Approximate values: calculated results with some random noise added.

Within the approximate r2SCAN+rVV10 with HSE06 band edges approximation, the electron barrier from BaTiO3 into ThCu2P2 for P-3m1 ThCu2P2(0001) on P4mm BaTiO3(100) takes the value -0.3 eV.
Question: For Bi2Se3(0001) deposited on cubic GeTe(111), what is the electron barrier from GeTe into Bi2Se3 in approximate r2SCAN+rVV10 with HSE06 band edges? Answer: -1.1 eV.
When BAs(110) deposited on InGaAs2(112) [zincblende (110)] is treated with approximate r2SCAN+rVV10 with HSE06 band edges, the hole barrier from BAs into InGaAs2 is about -0.04 eV.
Approximate HSE06 | C on B's site next to C on N's site in BN (F-43m) (remark: at or just beyond a band edge in HSE06) | (0/-2) charge transition level above the VBM | about 5.7 eV
The approximate HSE06 value of the binding energy Eb for neutral pair from neutral constituents (> 0 is attractive) for a hafnium substitutional on lanthanum paired with an yttrium substitutional on lanthanum in hexagonal La2O3 (remark: a level of Hf_La(0) may be missing) is about -0.36 eV.
For GaAs(110) deposited on AgInO2(01-12), the electron barrier from AgInO2 into GaAs at the approximate r2SCAN+rVV10 with HSE06 band edges level of theory is about 1.47 eV.
With exchange and correlation described by approximate HSE06, the binding energy Eb for (Al_{Ge}–N_{Ge})^-2 formed from Al_{Ge}^-1 + N_{Ge}^-1 (> 0 is attractive) for substitutional aluminum paired with substitutional nitrogen in diamond-cubic Ge (Fd-3m, no. 227) is about 0.76 eV.
In this work, the E(solute at interface) − E(solute in bulk Si0.75Ge0.25) for lead substituted for germanium or silicon at the interface of Si0.75Ge0.25 grown on Si(001) (1.69×10¹⁴ atoms/cm²) (remark: the alloy is an ordered stand-in) at the approximate HSE06 level is about -0.07 eV.
Based on approximate HSE06, the metastable (+1/0) charge transition level above the VBM for In on Ga's site next to a vacancy of O in β-Ga2O3 (C2/m) is estimated at 2.10 eV.
For the (0/-2) charge transition level below the CBM of a nitrogen substitutional on oxygen paired with a vacant aluminum site in theta-Al2O3 (remark: N_O–v_Al can rearrange into a lower defect), approximate HSE06 yields about 4.09 eV.
For Si0.8125Ge0.1875/Ge on Si0.8125Ge0.1875(001), we find the approximate HSE06 + SOC electron barrier from Si0.8125Ge0.1875 into Ge to be about 0.21 eV.
Note that the approximate r2SCAN+rVV10 with HSE06 band edges hole barrier from SnSe2 into GaSe for a bilayer with GaSe on top of SnSe2 (remark: this method failed a lab check: barrier for holes) is about -0.3 eV.
Evaluating the ΔE_seg per defect for a Σ17(410) grain boundary in Cu with C in hole 2 and C for its roomy atom with approximate LDA (VASP, on a learned potential's structure, mesh ang: 32) gives about -1.3 eV.
The hole barrier from PbTiO3 into GaSb obtained with approximate r2SCAN+rVV10 with HSE06 band edges for P4mm PbTiO3(100) on F-43m GaSb(110) is about -2.30 eV.
Approximate HSE06 puts the binding energy Eb for Fermi level at the valence band maximum (> 0 is attractive) for a phosphorus substitutional on selenium paired with a vacant selenium site in 2H-WSe2 (P63/mmc, no. 194) at 0.46 eV.
Q: What is the approximate HSE06 binding energy Eb for neutral pair from neutral constituents (> 0 is attractive) for a cadmium substitutional on gallium paired with a sulfur substitutional on nitrogen in hexagonal GaN? A: 3.35 eV.
Approximate r2SCAN+rVV10 with HSE06 band edges predicts the hole barrier from Mg2Sn into Si2CN4 for Fm-3m Mg2Sn(111) on Aea2 Si2CN4(100) to be 3.24 eV.
